Output of a DFT surrogate (not first-principles results).

Formula	Space group	Functional	Room-temperature resistivity [μΩ cm]
Ba2PtCaN2	Pmmm	ML-PBEsol+SOC	40
Ce2Sn5	C2	ML-r²SCAN	75
CaSeSi3	I4mm	ML-r²SCAN	26
HfNb2C2	R-3m	ML-r²SCAN	17